Every entry in this file is a machine-learned estimate of what the listed functional would return, not a calculated or measured result. Some random noise has been added.

For zinc-blende AlAs containing Si on the As sublattice and interstitial S as nearest neighbours, we find the ML-HSE06 binding energy (neutral pair relative to its separate neutral parts, positive if bound) to be about 1.22 eV.
With ML-HSE06, the interstitial binding energy (relative to the existing neutral cluster and a distant neutral interstitial, positive if bound) for a single Ti interstitial held at a single Mg3V defect in silicon is about 2.61 eV.
According to ML-HSE06, the neutral-pair binding energy (positive when the pair is more stable than its separate neutral parts) for the first-neighbour pair formed by B substituting for Si and Y on a host lattice site in Si equals about 1.0 eV.
The ML-HSE06 result for the defect binding energy (pair and separate parts all uncharged, positive means bound) of the Ca-on-Si substitution directly beside an empty O lattice site in Si2N2O is 5.2 eV.
For reference, the ML-HSE06 binding energy for a single Y atom replacing Be in the first coordination shell of one Co atom in place of a host Be atom in wurtzite BeO (remark: all defects neutral) is 1.64 eV.
We report the ML-r2SCAN+rVV10 interfacial work of separation (both surfaces relaxed, impurity retained by the one that binds it more strongly) for Ag(111) on LaAlO3(10-14) (rhombohedral perovskite structure) with 1.1e15 atoms/cm² of B trapped beneath the film (remark: this method failed a lab check: a work of adhesion's change between two substrates) as 1.0 J/m².
